Machine-learning estimates, not calculations

Compound	Theory	Ideal work of separation [J/m^2]
Rb₂O(110) (Fm3̄m)/BaBr₂(101) (Pnma) interface	estimated r2SCAN+rVV10	0.99